Machine-learning estimates, not calculations

formula, system, method, remark, result
cubic Y2O3, nitrogen atom occupying an oxygen site beside an indium atom occupying an yttrium site, ML-HSE06, shallow levels aren't counted, position of the +4/+3 level above the VBM 1.13 eV
c-Si, nearest-neighbour pair of H at a site normally held by Si and a single Sb atom replacing Si, ML-HSE06, shallow levels aren't counted, transition level above valence band (0/-1) 1.06 eV
antiferrodistortive SrTiO3, As on O's site next to Ge on Sr's site, ML-HSE06, shallow levels aren't counted, ε(-1/-3) referenced to the valence band edge 3.39 eV
2H-WSe2, first-neighbour pair formed by substitutional F on the Se site and the N_Se substitutional defect, ML-HSE06, shallow levels aren't counted, (0/-1) level measured from the valence band maximum 1.26 eV